# Approximate values from a learned model (not first-principles results)

Calculations on Pd3ZrIn3Ge [R3] with ML-DFT (r2SCAN) yield a single-crystal elastic constant C12 of 91 GPa.
Calculations on triclinic As₂Br₁₂Cs₃La₃Po₃ [P1̄, No. 2] with ML-r2SCAN+rVV10 yield a vibrational contribution to the free energy at 100 K of 4.5 meV/atom.
Calculations on tetragonal Au₃Ga₄PtZn₂ [P4̄m2, No. 115] with ML-DFT (r2SCAN) yield a transverse speed of sound of 1.27 km/s.
With ML-DFT (r2SCAN), we obtain for tetragonal Ca₂GeY [P4mm, No. 99] a lowest volume plasmon energy Ep of 11.7 eV.